Output of a DFT surrogate for materials that may not exist (not simulated directly)

ML-r²SCAN+rVV10 with HSE06 band edges run on trigonal Ge2As2Te5(0001) with a hexagonal LaZn5(0001) overlayer (remark: this method failed a lab check) finished: barrier height ΦBn = 0.03 eV
ML-r2SCAN run on Mg5O6 (space group I4/mmm) finished: bulk elastic modulus = 148 GPa
ML-r2SCAN run on O3SeSr (space group P-1), (001) surface, from the bulk band edges finished: E_vac − E_VBM = 6.01 eV
ML-r²SCAN with HSE06's shift run on a-Nb–Te–Se (17 at.% Nb, 19 at.% Te and 64 at.% Se) (remark: a learned potential made the glass; this method failed a lab check) finished: predicted Tauc optical gap = 1.10 eV
ML-r2SCAN run on La2Ir2O7 (space group Cmc21) (remark: without LO-TO splitting) finished: highest Γ-point phonon frequency = 685 1/cm
ML-r²SCAN+rVV10 run on AlCa2InSe5 (space group Cmc21) finished: hole effective mass mp* = 1.38 m_e
ML-HSE06, on the structure from r²SCAN+rVV10 run on BiLa7O12 (space group C2/c) finished: ion-clamped dielectric constant from the HSE06 hybrid functional = 4.15
ML-r2SCAN run on Zr–Ta–P metallic glass (73 at.% Zr, 16 at.% Ta and 11 at.% P) (remark: a learned potential made the glass) finished: formation energy = -0.20 eV/atom
ML-r2SCAN run on Hf3Tl/a-Al2O3 stack (remark: a learned potential made the glass) finished: work of separation with slabs frozen at the interface geometry = 1.95 J/m²
ML-r2SCAN run on Cr2Pd3W2 (space group P-3m1) finished: predicted Eg = 0.00 eV
ML-r2SCAN run on TaVZr (space group P6322) finished: formation enthalpy = 0.07 eV/atom
ML-HSE06 run on H4K2Mg (space group I4/mmm) finished: predicted Eg = 4.51 eV